ML estimates for known or invented materials (not simulated directly).

When the (010) surface plane of monoclinic Pb₂Ca₆NaRbS₈Cl₂ (space group C2/c, no. 15) is calculated with ML-r²SCAN+rVV10, the ionization energy is 4.69 eV.